Machine-learning estimates, not calculations

Calculations on a complex of Hf substituting for Si and K at an interstitial site in beta-Si<sub>3</sub>N<sub>4</sub> with ML-predicted hybrid DFT (HSE06) (remark: shallow levels aren't counted) yield a (0/1-) defect level below the bottom of the conduction band of 1.45 eV.
Calculations on a complex of Nb substituting for Ti and Cu at an interstitial site in tetragonal TiSrO<sub>3</sub> [I4/mcm] with estimated hybrid DFT (HSE06) (remark: shallow levels aren't counted) yield a (4+/3+) defect level below the bottom of the conduction band of 3 eV.